* BaBe₂Ga₂ (P4/nmm, tetragonal): ML-PBEsol + SOC resistivity at 300 K 33.6 μΩ cm
* MgBe₈P₆ (P2₁/m, monoclinic), P antisite on the Mg site (PMg): ML-HSE06 (remark: further charges may be stable) transition level above valence band (+1/0) 0.74 eV
* P6̄m2 ZrTe(101̄1)/Pna2₁ MgSiN₂(100): ML-r2SCAN+rVV10 with HSE06 band edges (remark: this method failed a lab check) electron barrier 2.62 eV
* amorphous In49Si27Zn19Zr5 oxide: ML-r2SCAN (remark: a learned potential made the glass) static dielectric constant 12.3
* MgZnAs2 (Pca21): ML-r2SCAN+rVV10 mean lattice thermal conductivity with one isotope of each element at 300 K by the Boltzmann equation in r2SCAN 2.70 W/(m K)
* Cs₂Sc₃Sb₃Te₄Se₆ (P4/m, tetragonal): ML-r2SCAN and r2SCAN+rVV10 electronic permittivity 10.1
* Ba₃Ca₂CeIr₅O₁₉ (Pmmn, orthorhombic): ML-r2SCAN bulk modulus 136 GPa
* Cd₅Ni₅H₂O₁₁ (P3̄m1, trigonal): ML-r2SCAN+U formation energy -1.17 eV/atom
* LaPt₂/In₂AsP(001) metal-semiconductor junction: ML-r2SCAN interface energy 0.03 J/m²
* Co(0001) bonded to SrF₂(111) (fluorite type): ML-r2SCAN+rVV10 with HSE06 band edges electron barrier 3.45 eV
* C10H16I2N2O2 (P21/c): ML-r2SCAN+rVV10 hole mass 4.7 m_e
* amorphous Ge70Ta30 oxide: ML-r2SCAN+rVV10 (remark: a learned potential made the glass) density 4.98 g/cm³
* In(101) bonded to Ca-terminated CaTiO₃(010) (orthorhombic perovskite type): ML-r2SCAN+rVV10 with HSE06 band edges electron barrier 0.70 eV
* Fm3̄m Au(111)/P2₁/m V₂O₅(001): ML-r2SCAN+rVV10 with HSE06 band edges (remark: this method failed a lab check) electron barrier 0.35 eV
* a-Ge₃₅S₄₆Te₁₂Sb₇: ML-r2SCAN (remark: a learned potential made the glass) static dielectric constant 13.6
* CaLa3P4O12 (Immm): ML-r2SCAN predicted band gap 0.00 eV